ML-DFT (r2SCAN) gives a dilute Ta solute in Pd (space group I-43m) an enthalpy of solution from the pure element of -3.0 eV.

ML-DFT (r2SCAN) predicts that an isolated Si impurity in silver (Ag) (space group P6₃/mmc) has an enthalpy of solution from the pure element of 0.8 eV.

ML-DFT (r2SCAN) predicts that an isolated Co impurity in ruthenium (Ru) (space group P6₃/mmc) has an enthalpy of solution from the pure element of 0.6 eV.